Machine-learning estimates for materials that may not exist

ML-DFT (r2SCAN) run on amorphous Fe47Li38Hf10Zr5 (remark: a learned potential made the glass) finished: density ρ = 5.71 g/cm3
ML-r²SCAN+rVV10 run on CrSi2-type NbGe₂ (101̄0)/cubic C (100) junction (remark: this method failed a lab check) finished: ideal work of separation = 3.56 J m-2
ML-r²SCAN+rVV10 run on amorphous 79.1TeO₂-14Bi₂O₃-2.3Y₂O₃-4.7SiO₂ (mol%) (remark: a learned potential made the glass) finished: density ρ = 6.20 g/cm3
ML-r²SCAN+rVV10 run on amorphous 74.5SiO₂-23.5GeO₂-2P₂O₅ (mol%) (remark: a learned potential made the glass) finished: density ρ = 2.58 g/cm3
an ML model of a learned potential run on amorphous La66Sb34 oxide finished: density ρ = 5.55 g/cm3
ML-DFT (r2SCAN) run on Mo₈₇Al₁₃ amorphous alloy (remark: a learned potential made the glass) finished: formation energy per atom (E_form) = 0.23 eV per atom
an ML model of a dielectric-dependent hybrid with spin–orbit coupling run on PbTiO₃–KTaₓNb₁₋ₓO₃ (x = 0.75) heterointerface on NdScO₃(001) (remark: this method failed a lab check) finished: conduction band offset of KTa₀.₇₅Nb₀.₂₅O₃ with respect to PbTiO₃ = -0.01 eV
ML-hybrid DFT (HSE06) run on Mg₃Cd₄Sn₂Te₁₀ [P1̄] finished: estimated band gap Eg = 0.76 eV
ML-DFT (r2SCAN) run on Fe₃Pt₄Ga [Pmmm], (012) surface plane finished: work function = 4.77 eV
ML-r²SCAN+rVV10 with HSE06 band edges run on CsGdCdSe₃ [Cmcm], Cs_{Cd} center (remark: further charges may be stable) finished: (+1/0) level relative to the valence band maximum = 0.75 eV
ML-DFT (PBEsol) run on MnMo₆Ga₆ [Immm] finished: B0 = 184 GPa
ML-hybrid DFT (HSE06) run on Hf₂VSe₄ [C2/m] finished: estimated band gap Eg = 0.04 eV
ML-DFT (r2SCAN) run on Sr₂PrIr₂ [P4/mbm] finished: heat of formation = -0.28 eV per atom
ML-DFT (r2SCAN) run on amorphous SiO₂/HfO₂ gate stack with 50% Hg–50% Mo oxide dipole layer (remark: a learned potential made the glass; this method failed a lab check; the HfO2 is largely crystalline) finished: ΔVt = -0.660 V
an ML model of a dielectric-dependent hybrid with spin–orbit coupling run on NaSbO₃–CaSnO₃ heterointerface on PrScO₃(001) (remark: this method failed a lab check) finished: valence band offset of NaSbO₃ with respect to CaSnO₃ = 0.18 eV
ML-DFT (r2SCAN) run on KInH₄ [P4/mmm], (100) surface plane finished: E_vac − E_VBM = 5.25 eV
ML-DFT (r2SCAN) run on HfPt6Ag [R-3m], (21-31) surface finished: E_surf = 1.77 J m-2
ML-r²SCAN+rVV10 run on KTiAgOsCl₂F₈ [P1̄] finished: B0 = 25.0 GPa
ML-r²SCAN and r²SCAN+rVV10 run on Cd₃Cu₂S₄O [P1] finished: low-frequency dielectric constant = 12.4
an ML model of a learned potential run on amorphous 97.4SiO₂·2.6Sc₂O₃ finished: density ρ = 2.22 g/cm3
ML-DFT (r2SCAN) run on amorphous Fe44B50Ta6 (remark: a learned potential made the glass; the modulus is about 15% above a fully relaxed glass's) finished: elastic modulus = 241 GPa
ML-r²SCAN with HSE06 band edges run on AuPb₂/Ge (001) (remark: this method failed a lab check) finished: n-type barrier height = 0.67 eV
ML-r²SCAN+U run on MgNb2O6 [R3] (remark: without LO-TO splitting) finished: top zone-centre optical mode = 882 cm-1
ML-DFT (r2SCAN) run on BaCo2Sn8 [Cccm], (110) surface finished: E_surf = 0.55 J m-2
ML-DFT (r2SCAN) run on YSc₁₁Fe₂Ge₂C₅ [C2], (101) surface plane finished: E_surf = 1.41 J m-2
ML-DFT (r2SCAN) run on SrAg₅Zn₇ [Imm2], (100) surface plane finished: work function = 3.82 eV
ML-DFT (r2SCAN) run on MnAg3 [Pmmn] finished: Drude plasma energy ħΩ_p = 6.04 eV
ML-r²SCAN+rVV10 with HSE06 band edges run on Im-3m W(110) on C2/c CaAl4O7(110) (remark: this method failed a lab check) finished: n-type barrier height = 1.74 eV
ML-r²SCAN+rVV10 run on a-Sn₃₀P₁₃Se₅₇ (remark: a learned potential made the glass) finished: density ρ = 4.90 g/cm3
ML-DFT (r2SCAN) run on Nb₈Rh [I4/mmm], (001) surface plane finished: work function = 3.70 eV
ML-DFT (r2SCAN) run on Fe₄₃Y₃₂B₂₅ amorphous alloy (remark: a learned potential made the glass) finished: density ρ = 5.50 g/cm3
ML-r²SCAN+rVV10 run on Cd(0001) on KBr(001) (rock salt structure) (remark: this method failed a lab check) finished: ideal work of separation = 0.29 J m-2